These calculated values have been blurred a little, so none is exact

compound	space group	system	theory	remark	result
Si3N4	P63/m	Sn migration by the interstitial mechanism, β-phase, charge 0	approximate r²SCAN	-	migration barrier (along [0 0 1]) 0.14 eV
CdTe	-	Na substituting for Cd paired with a Cd monovacancy (Na_Cd–V_Cd)	approximate HSE	-	binding energy (positive if they attract) (Na_Cd(-1) + v_Cd(-2) → Na_Cd–v_Cd(-3)) -1.02 eV
monoclinic HfO2	P21/c	S on O's site next to Si on Hf's site	approximate HSE	S_O–Si_Hf(+4) has rearranged away from the named sites; a level of S_O–Si_Hf may be missing	binding energy (positive if they attract) (S_O(+4) + Si_Hf(0) → S_O–Si_Hf(+4)) 3.96 eV
ZnO	-	Al substituting for Zn paired with S substituting for O (Al_Zn–S_O)	approximate HSE	-	binding energy (positive if they attract) (Al_Zn(+1) + S_O(0) → Al_Zn–S_O(+1)) -0.53 eV